Approximate values: calculated results with some random noise added.

For a system consisting of Mg_Ti-Ga_Ti in rutile (titania) (remark: sensitive to the host's soft mode; Ga_Ti–Mg_Ti(0) may not be converged), the approximate HSE06 hybrid DFT association energy (neutral defects, positive if bound) is -0.15 eV.
For a system consisting of v_N-Si_Al in aluminium nitride, the approximate HSE06 hybrid DFT association energy (neutral defects, positive if bound) is about 1.91 eV.
What does approximate HSE06 hybrid DFT give for the association energy (neutral defects, positive if bound) of K_i-Ge_Si in quartz (silicon dioxide) (P3221)? 1.52 eV.
The predicted association energy (neutral defects, positive if bound) for Si_C-S_C in carbon (Fd-3m), using approximate HSE06 hybrid DFT, is -0.46 eV.
The approximate HSE06 hybrid DFT value of the association energy (neutral defects, positive if bound) for N on O's site next to Na on Mg's site in MgO (Fm-3m) is 1.97 eV.
The association energy (neutral defects, positive if bound) for v_N-In_Ga in gallium(III) nitride, according to approximate HSE06 hybrid DFT, is 0.58 eV.
Within the approximate HSE06 hybrid DFT approximation, the association energy (neutral defects, positive if bound) for v_Ge-B_Si in zinc-blende Si0.5Ge0.5 (an ordered alloy) (remark: B_Si–v_Ge(0) can rearrange into a lower defect; B_Si(-1) can rearrange into a lower defect; v_Ge(0) can rearrange into a lower defect) takes the value 0.5 eV.
The approximate HSE06 hybrid DFT prediction for the association energy (neutral defects, positive if bound) of Lu_Hf-Ca_Hf in m-hafnium dioxide (remark: the host may rearrange around Ca_Hf–Lu_Hf(0); the host may rearrange around Ca_Hf(0)) is 1.11 eV.
